* Tl3SnF7 [Cm]: ML-r²SCAN with spin–orbit coupling spin-orbit-induced spin splitting in the valence band 2.28 meV
* K3Y3ZrS8 [R-3m]: ML-r²SCAN with spin–orbit coupling spin-orbit-induced spin splitting in the valence band 0.00 meV
* Na₂MgTa₂O₇ [I4/mmm]: ML-r²SCAN with spin–orbit coupling spin-orbit-induced spin splitting in the valence band 0.00 meV
* SrSbO₃ [R3̄]: ML-r²SCAN with spin–orbit coupling spin-orbit-induced spin splitting in the valence band 0.00 meV
* Rb₂NbOF₅ [I4mm]: ML-r²SCAN with spin–orbit coupling spin-orbit-induced spin splitting in the valence band 0.01 meV
* BeCd₂S₃ [Cmc2₁]: ML-r²SCAN with spin–orbit coupling spin-orbit-induced spin splitting in the valence band 0.00 meV
* C4H8ClPtOS [P21/c]: ML-r²SCAN with spin–orbit coupling spin-orbit-induced spin splitting in the valence band 0.00 meV
* Ca₂(BF₄)F₃ [Pnma]: ML-r²SCAN with spin–orbit coupling spin-orbit-induced spin splitting in the valence band 0.00 meV
* KMgAlF₆ [Imma]: ML-r²SCAN with spin–orbit coupling spin-orbit-induced spin splitting in the valence band 0.00 meV
* Ca2Ru3O8 [C2/m]: ML-r²SCAN with spin–orbit coupling spin-orbit-induced spin splitting in the valence band 0.00 meV
* Cs₂Be₂AlAsH₆ [Cmcm]: ML-r²SCAN with spin–orbit coupling spin-orbit-induced spin splitting in the valence band 0.00 meV
* C₄H₈F₃NO [Cc]: ML-r²SCAN with spin–orbit coupling spin-orbit-induced spin splitting in the valence band 0.02 meV
* Sr₂P₂O₇ [Pc]: ML-r²SCAN with spin–orbit coupling spin-orbit-induced spin splitting in the valence band 0.02 meV
* Sr₁₁W₄O₂₃ [Amm2]: ML-r²SCAN with spin–orbit coupling spin-orbit-induced spin splitting in the valence band 0.00 meV
* ClFO₂ [R3̄m]: ML-r²SCAN with spin–orbit coupling spin-orbit-induced spin splitting in the valence band 0.00 meV
* Cs2Ti(OH)6 [R-3]: ML-r²SCAN with spin–orbit coupling spin-orbit-induced spin splitting in the valence band 0.00 meV
* BaMgCaBr₆ [Pc]: ML-r²SCAN with spin–orbit coupling spin-orbit-induced spin splitting in the valence band 1.52 meV
* Be10H6Cl2 [Cc]: ML-r²SCAN with spin–orbit coupling spin-orbit-induced spin splitting in the valence band 0.04 meV
* NH₄N₂TiO₂F₅ [P2₁/m]: ML-r²SCAN with spin–orbit coupling spin-orbit-induced spin splitting in the valence band 0.00 meV
* MgZnGe₂As₄ [I4̄]: ML-r²SCAN with spin–orbit coupling spin-orbit-induced spin splitting in the valence band 0.19 meV
* Tl₂YScS₄ [P2/m]: ML-r²SCAN with spin–orbit coupling spin-orbit-induced spin splitting in the valence band 0.00 meV
* Cs₂Hf₂O₅ [C2/m]: ML-r²SCAN with spin–orbit coupling spin-orbit-induced spin splitting in the valence band 0.00 meV
* La₄Tc₃O₁₂ [P1̄]: ML-r²SCAN with spin–orbit coupling spin-orbit-induced spin splitting in the valence band 0.00 meV
* Sr₄P₂BrCl [P2/m]: ML-r²SCAN with spin–orbit coupling spin-orbit-induced spin splitting in the valence band 0.00 meV
* K₂GeP₂ [Ibam]: ML-r²SCAN with spin–orbit coupling spin-orbit-induced spin splitting in the valence band 0.00 meV
* Sr10Ca5Te3Mo2O30 [I4/m]: ML-r²SCAN with spin–orbit coupling spin-orbit-induced spin splitting in the valence band 0.00 meV
* Sr₃Al₃N₅ [P1̄]: ML-r²SCAN with spin–orbit coupling spin-orbit-induced spin splitting in the valence band 0.00 meV
* RbBaI₂F [Cmcm]: ML-r²SCAN with spin–orbit coupling spin-orbit-induced spin splitting in the valence band 0.00 meV
* Cs₉Sr₃V₂Sb₃O₁₃ [Pbam]: ML-r²SCAN with spin–orbit coupling spin-orbit-induced spin splitting in the valence band 0.00 meV
* K₅TlO₄ [Pbca]: ML-r²SCAN with spin–orbit coupling spin-orbit-induced spin splitting in the valence band 0.00 meV
* CaSn₄N₆ [Cmcm]: ML-r²SCAN with spin–orbit coupling spin-orbit-induced spin splitting in the valence band 0.00 meV
* C₁₉H₂₄Cl₂Ge₂O₉ [P1]: ML-r²SCAN with spin–orbit coupling spin-orbit-induced spin splitting in the valence band 0.06 meV